{"compound": "orthorhombic indium arsenate", "space_group": "Pbcn, no. 60", "system": "arsenic vacancy defect (Vac_As)", "method": "ML-r2SCAN+rVV10 with HSE06 band edges", "remark": "further charges may be stable", "transition level ε(+/0) measured from the VBM [eV]": 1.71}
{"compound": "CaY2Co2Si3O12", "space_group": "I41/acd", "system": "(101) surface, from the bulk band edges", "method": "ML-HSE", "ionization energy [eV]": 6.17}